Estimated by a model fitted to DFT

With estimated r2SCAN, we obtain for C on the Si site paired with a Si vacancy, q = -1 in silicon a migration barrier of 2.6 eV. With surrogate r2SCAN, we obtain for La_Si + V_Si complex in NiSi in Pnma (orthorhombic) a long-range migration barrier of 2.24 eV. Calculations on interstitial Br diffusion in AlAs in F-43m (zinc-blende, charge +1) with ML-estimated r2SCAN yield a hopping barrier for long-range diffusion of 1.3 eV. With surrogate r2SCAN, we obtain for P_O bound to a nearest-neighbour O vacancy carrying total charge 0 in MgO in Fm-3m (rock-salt) an energy barrier for diffusion (excluding formation) of 4.05 eV. Calculations on Mg substituting Ge and migrating via a Ge vacancy in the -1 charge state in Ge in Fd-3m (diamond-cubic) with ML-estimated r2SCAN yield a migration barrier of 1.12 eV. With ML-predicted HSE06, we obtain for the +2 state of Si in interstitial configuration in zinc-blende ZnS a long-range migration barrier of 0.94 eV. Calculations on Hf_int, q = +2 in InGaAs2 (ordered zinc-blende) with ML-estimated r2SCAN yield a migration barrier of 1.15 eV. Calculations on Si-site Bi with an adjacent Si vacancy, q = 0 in 4H-SiC with ML-predicted r2SCAN yield an energy barrier for diffusion (excluding formation) of 5.26 eV. Calculations on vanadium diffusing interstitially in trigonal SiO₂ (silica) in P3₂21 (α-quartz, neutral) with ML-predicted r2SCAN meta-GGA yield a migration barrier of 0.81 eV. Calculations on Fe(i)(0) in polar orthorhombic HfO2 with ML-r2SCAN yield a migration enthalpy of 1.57 eV. Calculations on interstitial H in charge state +1 in In2O3 (bixbyite) with ML-predicted HSE06 yield a migration barrier of 0.86 eV. Calculations on interstitial Ru, q = +2 in ZrO2 (tetragonal) with surrogate HSE06 yield a migration energy of 2.69 eV. Calculations on the 0 state of interstitial W atoms in zinc-blende GaP with ML-predicted r2SCAN yield a migration barrier of 1.22 eV. With estimated HSE06, we obtain for As migration by the interstitial mechanism in ZnSe in F-43m (zinc-blende, charge +1) a diffusion barrier of 0.56 eV. With estimated HSE06, we obtain for Co(i) in the 0 charge state in BN in P63/mmc (hexagonal) a diffusion barrier of 0.14 eV. With ML-estimated r2SCAN, we obtain for diffusing Co interstitials with charge +3 in La2O3 in P-3m1 (hexagonal) a long-range migration barrier of 1.37 eV. Calculations on the Ca interstitial with charge +2 in bulk 2H-MoS2 with ML-predicted r2SCAN yield a hopping barrier for long-range diffusion of 1.41 eV. With ML-predicted r2SCAN, we obtain for interstitial Br atoms [-1] in litharge-type SnO an energy barrier for diffusion (excluding formation) of 0.49 eV. With surrogate r2SCAN, we obtain for migration of interstitial hafnium in InP in F-43m (zinc-blende, charge 0) a migration barrier of 1.3 eV. With ML-predicted r2SCAN, we obtain for diffusing Zn interstitials with charge 0 in Cu2O in Pn-3m (cuprite) a migration barrier of 0.45 eV. Calculations on Ta atom at an interstitial site carrying total charge +3 in ZnTe (zinc-blende) with estimated r2SCAN yield an activation energy for migration of 1.26 eV. Calculations on the +6 state of Mo on interstitial sites in Al2O3 (corundum) with ML-predicted HSE06 yield an energy barrier for diffusion (excluding formation) of 4.83 eV. Calculations on the S interstitial with charge 0 in CdTe (zinc-blende) with surrogate r2SCAN yield a migration barrier of 0.57 eV. Calculations on the -1 state of vacancy-assisted Cl on As sites (with V_As) in GaAs (zinc-blende) with ML-estimated r2SCAN yield a kinetic barrier to long-range diffusion of 2.71 eV.